# Output of a DFT surrogate for possibly hypothetical materials

According to ML-r²SCAN, MnCo3Al2 in P4/mmm has a shear modulus of 124 GPa.